single-layer phosphorene/Ti(0001) interface | ML-r2SCAN+rVV10 with HSE06 band edges (remark: this method failed a lab check) | φBn 0.84 eV